Estimates for ideal, clean interfaces

## Pm-3m SrZrO3(100) on Fm-3m Rb2Te(110)
ML-estimated r2SCAN+rVV10 results
interfacial work of separation: 0.7 J/m²